Compound & Space group & Method & Result \\
\hline
TlFe3Se3 & P21/m & ML-DFT-r2SCAN & DOS(E$_{F}$) 0.382 per eV per atom \\
PbSb$_{4}$O$_{11}$ & R32 & ML-DFT-r2SCAN & cell volume per atom 13.3 Å^3/atom \\